Read every value below as a machine-learned estimate of what the stated method would give, not as a calculation or measurement. Some random noise has been added.

The estimated hybrid DFT (HSE06) pair binding energy for neutral defects (isolated defects minus complex) for B on Si's site next to Br on Si's site in diamond cubic Si (Fd-3m) is 1.7 eV.
The interfacial segregation energy that estimated DFT (r2SCAN) assigns to the F_i defect placed at the Hf (hcp)-on-Si (110) interface (remark: an idealized interface) is about -2.13 eV.
Density functional theory with estimated hybrid DFT (HSE06) puts the binding energy Eb (neutral pair from neutral constituents, > 0 is attractive) for the As_Si–Hf_Ge pair in zinc-blende SiGe (modeled as an ordered alloy) at about 1.1 eV.
For As at a site normally held by Si at the a-Ca0.8Ge0.2O1.2/SiGe (001) interface (remark: an idealized interface; a learned potential made the glass), the estimated DFT (r2SCAN) segregation energy (energy change on moving the dopant from inside the semiconductor to its most stable interface site) is -0.6 eV.
Using estimated DFT (r2SCAN), we find that the relaxed adhesion energy (work per area to split the interface, minimized over which surface keeps the impurity) for O-ended delafossite-type PtCoO2 (0001) coated with Pt (111), with an amount of Cl equivalent to 0.43 ML at the boundary (remark: not checked against measurements) is about 0.0 J/m².
Evaluating the complex binding energy (neutral defects, positive = bound) for the P(S)–Se(S) pair in 2H-MoS2 (P6_3/mmc, No. 194) with estimated hybrid DFT (HSE06) gives -0.01 eV.
The predicted work of adhesion (energy per area to part the interface into relaxed surfaces, leaving the impurity where the energy is lower) for the Tl (0001)/V-ended aluminium diboride-type VB2 (0001) interface with N impurities at 8.6e14 cm⁻² (remark: this method has passed no lab check, and failed one on pairs that react), using estimated r²SCAN+rVV10, is 1.2 J/m².
